ML estimates for possibly hypothetical materials (not calculations).

formula & space group & functional & DOS at E$_F$ [per eV per atom] \\
\hline
BaZnBMo$_3$As$_2$Au & Cm & ML-r2SCAN & 0.340 \\
In4Pt & Pm-3m & ML-r2SCAN & 0.446 \\
Y$_3$MnCu$_2$ & P4mm & ML-r2SCAN & 0.72 \\
TiAg$_4$Al & C2/m & ML-r2SCAN & 0.346 \\
Zr$_2$CdN & R$\bar{3}$m & ML-r2SCAN & 0.425 \\
Hf$_3$Ti$_2$MnVFe & P4bm & ML-r2SCAN & 0.99 \\
Mn$_4$FeCo$_9$MoW & Ima2 & ML-r2SCAN & 0.517 \\
Ba5Mg2 & Ibam & ML-r2SCAN & 0.91 \\